Estimated by a model fitted to DFT

At the surrogate HSE06 level, substitutional W on the Hf sublattice paired with a missing O atom in Hf0.5Zr0.5O2 in hafnia's polar orthorhombic form, with Hf and Zr in alternate (001) planes shows a binding energy (positive if they attract) (between neutral defects) of 0.77 eV. According to estimated HSE06, interstitial Re atoms in the +2 charge state in HfO2 (polar orthorhombic) has a migration barrier of 3.03 eV. According to surrogate HSE06, Fe on the Ga site paired with substitutional La on the Ga sublattice in β-Ga2O3 in C2/m has an equilibrium binding energy at mid-gap of 0.1 eV. At the ML-estimated r2SCAN level, S_int with charge -2 in SiC in F-43m (3C) shows a hopping barrier for long-range diffusion of 1.89 eV. According to estimated HSE06, Te(i)(+6) in HfSiO4 in I41/amd (zircon-type) has an energy barrier for diffusion (excluding formation) of 2.28 eV. According to surrogate HSE06, a complex of tantalum replacing a tungsten atom and a Be_i interstitial in 2H-WS2 in P63/mmc has a stabilization energy of the pair in Ta_W(-1) + Be_i(+1) → Ta_W–Be_i(0) of 0.51 eV. According to surrogate r2SCAN, Ge on interstitial sites carrying total charge +2 in GaP (zinc-blende) has an activation energy for migration of 1.38 eV. At the estimated HSE06 level, a complex of a La_O substitution and substitutional Ti on the Al sublattice in rhombohedral LaAlO3 in R-3c (remark: shallow levels aren't counted) shows an energy of the 0/-1 transition above the valence band top of 5.14 eV. At the ML-predicted HSE06 level, substitutional Re on the Al site and one Se atom in place of a host N atom side by side in wurtzite AlN (remark: shallow levels aren't counted) shows a 0/-1 transition level relative to the CBM (downward) of 0.44 eV. According to ML-predicted HSE06, the Be-on-La substitution and the Ge-on-La substitution side by side in hexagonal La2O3 in P-3m1 has a pair binding energy (Be_La(+2) + Ge_La(+1) → Be_La–Ge_La(+3)) of 0.59 eV. According to ML-estimated HSE06, a complex of Bi in place of one Ge atom and interstitial Fe in diamond-cubic Ge has a defect-pair binding energy for Bi_Ge(+1) + Fe_i(+1) → Bi_Ge–Fe_i(+2) of -0.25 eV. According to estimated HSE06, a complex of Hf replacing a Mo atom and a H interstitial in molybdenite (MoS2) in P63/mmc (remark: shallow levels aren't counted) has an energy of the 0/-1 transition above the valence band top of 0.15 eV. According to ML-predicted HSE06, a complex of lanthanum at a zinc site and magnesium replacing an indium atom in InGaZnO4 in P2/m (an ordered alloy) has a binding energy (positive if they attract) (Fermi level at the valence band's top) of 0.09 eV. According to ML-estimated HSE06, Al at a site normally held by C and Bi substituting for C on neighbouring sites in C in Fd-3m (remark: shallow levels aren't counted) has a thermodynamic +2/+1 level above the valence band of 1.24 eV. According to estimated r2SCAN, mobile interstitial Pd [0] in ZrSiO4 (zircon-type) has a migration barrier of 0.12 eV. According to surrogate HSE06, Cu on Ge's site next to Lu on Ge's site in hexagonal GeO2 has a pair binding energy for a Fermi level at the host's own trapped hole's level of 1.03 eV. According to ML-estimated HSE06, the Ca-on-Al substitution paired with S on the O sublattice at nearest-neighbour distance in alpha-Al2O3 (remark: shallow levels aren't counted) has a thermodynamic charge transition level (+4/+3) from the valence band of 0.47 eV. According to estimated HSE06, Nb on Cd's site next to Sb on Cd's site in zinc-blende CdTe in F-43m (remark: shallow levels aren't counted) has a transition level above valence band (+2/+1) of 1.12 eV. At the ML-HSE06 level, the first-neighbour pair formed by a single Mn interstitial and substitutional Si on the As site in zinc-blende GaAs in F-43m shows a neutral-state association energy of 1.47 eV. According to ML-predicted HSE06, As_i(+5) in MgO in Fm-3m (rock-salt) has a hopping barrier for long-range diffusion of 3.15 eV. At the surrogate HSE06 level, one Sn atom in place of a host Ce atom paired with one Ag atom in place of a host Ce atom at nearest-neighbour distance in ceria (CeO2) shows a binding energy of the pair in charge state +1 of 0.61 eV. At the ML-predicted r2SCAN level, the interstitial S atom, q = +1 in α-quartz SiO2 shows a migration barrier of 0.85 eV. According to surrogate HSE06, the first-neighbour pair formed by one P atom in place of a host O atom and one Sn atom in place of a host Y atom in cubic Y2O3 in Ia-3 (remark: shallow levels aren't counted) has a position of the +6/+4 level above the VBM of 1.34 eV. According to ML-HSE06, As on Te's site next to Ca on Zn's site in ZnTe in F-43m has a charge-neutral pair binding energy of 0.35 eV. According to ML-predicted HSE06, the 1NN complex of a single C atom replacing Ti with one Nb atom in place of a host Ti atom in anatase TiO2 has a binding energy (positive if they attract) (C_Ti(+1) + Nb_Ti(+1) + h⁺ → C_Ti–Nb_Ti(+3)) of 0.05 eV. At the estimated HSE06 level, a Ga atom occupying an O site paired with W substituting for Zr in monoclinic ZrO2 (remark: shallow levels aren't counted) shows an energy of the -2/-3 transition above the valence band top of 4.92 eV. According to ML-r2SCAN, mobile interstitial Zr in the +2 charge state in wurtzite ZnO has a migration barrier of 1.01 eV. At the ML-estimated HSE06 level, a manganese interstitial beside phosphorus substituting for silicon in β-Si3N4 shows a binding energy (positive if they attract) (P_Si(+1) + Mn_i(+2) → P_Si–Mn_i(+3)) of -1.25 eV. According to surrogate HSE06, the C_N-Na_Ga complex in wurtzite GaN has a binding energy with pair and constituents neutral of 1.19 eV. At the estimated r2SCAN level, vacancy-assisted Ti on Al sites (with V_Al) in Al (fcc) shows a rate-limiting migration barrier of 1.51 eV. At the ML-HSE06 level, the nearest-neighbour pair of an extra F atom between lattice sites and C occupying one F site in CaF2 in Fm-3m (remark: shallow levels aren't counted) shows a position of the +5/+4 level above the VBM of 0.16 eV. At the ML-estimated HSE06 level, substitutional S on the O site paired with interstitial Cr at nearest-neighbour distance in Si2N2O in Cmc21 (remark: shallow levels aren't counted) shows a 0/-1 thermodynamic level (from VBM) of 5.84 eV.